formula & symmetry & functional & remark & result \\
\hline
F₅Li₂Pr & Cmcm & ML-HSE06 hybrid DFT & 4f levels left out & predicted bandgap energy 9.3 eV \\
monolayer GeS on Mo(111) & - & ML-r2SCAN+rVV10 with HSE06 band edges & this method failed a lab check & Schottky barrier to the conduction band 1.1 eV \\